formula	space group	theory	vibrational Helmholtz free energy at 200 K [meV per atom]
GeAlAsO	P63mc	ML-r²SCAN	36.1
HfZn2	Fd-3m	ML-r²SCAN	-0.2
CaMn(H2PO2)6	R-3	ML-r2SCAN+rVV10	143.2
Pr2ZnNi2	P4/mbm	ML-r²SCAN	-18.1
Ta3GaC	Pbca	ML-r²SCAN	27.3
NaAlSeS	Cc	ML-r²SCAN	17.0
Ac(SO4)F	P2/c	ML-r²SCAN	65.3
GeSeS	P63mc	ML-r2SCAN+rVV10	12.3
BaPuS3	Pnma	ML-r²SCAN	0.0
Ac3O4Cl	P4/mmm	ML-r²SCAN	19.2
LaZnTeO6	C2	ML-r2SCAN+U	49.9
TiMnGe	Pnma	ML-r²SCAN	22.1
WMo4ReC6	P-62m	ML-r²SCAN	73.4
Sr2TiRuO6	P21/c	ML-r²SCAN	46.6
K3Y3BN5	P1	ML-r²SCAN	45.1
Sc4Co4Hg3C21O24	P213	ML-r²SCAN	87.5
Na9Ta3Ir60C2	Cmmm	ML-r²SCAN	5.3
AgEuV4O12	C2/c	ML-r²SCAN	55.8
Ce2Ag3SnSb3Se3	R3m	ML-r2SCAN+rVV10	-21.1
V4CrNi	Cm	ML-r²SCAN	26.6
Sr5Nb3O12Cl	P63/m	ML-r²SCAN	40.5
barium carbonate	Pnma	ML-r²SCAN	78.6
Ca(PF6)F	P-1	ML-r²SCAN	59.1
La7Cu3Mo10O42	I4/mmm	ML-r2SCAN+U	50.1